Estimates, from a fitted model

compound | ML-estimated Debye temperature θ_D [K]
Rb3SbPtSe4: 140
CsCaP: 200
TmCdCu: 230
YbZnBi: 170
YbAl2Ir: 260
Mn2GeRh: 340
LaSr0.32Ba0.68NiO4: 360
Dy2Pt2O7: 400
Ba3NaGe4Bi5: 160
RuWO4: 470
P6/mcc Be3Ga2Si6O18: 730
BaPO: 260
NaAl0.99Y0.01Ge: 280
Nb2Rh: 310
NdPRh: 270
CaCu2Sb2: 230